TlI (001) (Cmcm) on top of Ca₂Ge (001) (Pnma); ML-r²SCAN+rVV10 with HSE06 band edges; valence band offset (TlI relative to Ca₂Ge): -2.18 eV
Pt₆Sn₃Ga₃ZnSr₂ [P4/mmm]; ML-DFT-r2SCAN; bulk modulus B: 106 GPa
Rb3ThSe4 [P2/c], (010) surface; ML-r²SCAN+rVV10; ionisation energy: 3.63 eV
La₀.₅Y₀.₅Al₀.₂₅Ga₀.₇₅O₃/YAlₓIn₁₋ₓO₃ (x = 0.25) interface grown on Ca₀.₅Pb₀.₅TiO₃(001); an ML model of a dielectric-dependent hybrid + spin-orbit coupling (remark: this method failed a lab check); conduction band offset (YAl₀.₂₅In₀.₇₅O₃ relative to La₀.₅Y₀.₅Al₀.₂₅Ga₀.₇₅O₃): -0.71 eV